Estimates, from a fitted model

Each compound, then its ML-estimated bulk modulus [GPa]
CsGaO2 | 69
YRu4Sb12 | 100
SiSe3O8 | 36
MgSb2 | 35
Mo3Sb6.63Te0.37 | 110
AgS2 | 59
Au2Ni | 170
Hf2NiP | 170